{"compound": "Ag3Mg2SbO6", "space_group": "P3112", "method": "ML-r2SCAN", "absolute hydrostatic piezoelectric constant dh [pC/N]": 0.00}
{"compound": "orthorhombic Cu3P6O20", "space_group": "C2221", "method": "ML-r²SCAN+U", "me* (DOS) [m_e]": 6.8}
{"compound": "K2Si2B2P6O23", "space_group": "R3", "method": "ML-r2SCAN", "highest polar longitudinal optical phonon frequency [cm⁻¹]": 1369}
{"compound": "cubic Mn3SnS4", "space_group": "P-43m", "method": "ML-r2SCAN", "shear-wave speed cs [km/s]": 1.68}
{"compound": "Lu2VO3(AsO4)", "space_group": "Cm", "method": "ML-HSE06", "estimated smallest direct band-gap energy Eg,dir [eV]": 4.02}
{"compound": "Mn2(PO4)Br", "space_group": "Ama2", "method": "ML-r2SCAN", "largest piezoelectric shear constant d [pC/N]": 13.3}
{"compound": "orthorhombic CrFe2Mo5", "space_group": "Pbam", "method": "ML-r2SCAN", "best-axis ρλ [×10⁻¹⁶ Ω m²]": 11.3}
{"compound": "monoclinic Ca2Rh2Si", "space_group": "C2/c", "method": "ML-r2SCAN", "optical reflectivity R at 450 nm [%]": 48.1}
{"compound": "BiScUO6", "space_group": "P-31c", "method": "ML-r²SCAN shifted to the HSE06 gap", "direct absorption edge (α = 1 μm⁻¹) [eV]": 3.38}
{"compound": "Pr3SmBi4Se12", "space_group": "P3m1", "method": "ML-r2SCAN", "wavenumber ν̃ of the most intense IR line [cm⁻¹]": 105}
{"compound": "orthorhombic La2Y4H9Cl3", "space_group": "Immm", "method": "ML-r2SCAN", "volume-normalized absorption cross section of a small nanosphere in water (700–1350 nm) [μm²/μm³]": 13.3}
{"compound": "triclinic ScPa3(PO4)6", "space_group": "P1", "method": "ML-r²SCAN+U", "slope of Eg versus pressure [meV/GPa]": 47}